Output of a DFT surrogate for possibly hypothetical materials (not simulated directly)

With ML-r²SCAN, we obtain for Li3As4O12 in C2/m a static dielectric constant of 14. With ML-r²SCAN+U, with HSE06's ε∞, we obtain for Ra2CuGe2O7 in P-421m a static dielectric constant of 10. With ML-r²SCAN, we obtain for GdLuO3 in R3c a static dielectric constant of 17. With ML-r²SCAN, we obtain for InIrHfMg in F-43m a static dielectric constant of 34. With ML-r²SCAN, we obtain for B7O3(PO4)5 in P1 a static dielectric constant of 4.9. With ML-r²SCAN+U and HSE06, we obtain for VMgF6 in P-1 a static dielectric constant of 6.1. Calculations on CsV3O12Se2 in R32 with ML-r²SCANh yield a static dielectric constant of 11. With ML-r²SCAN, we obtain for NbTaMg2Sr2N6 in P4/mbm a static dielectric constant of 29.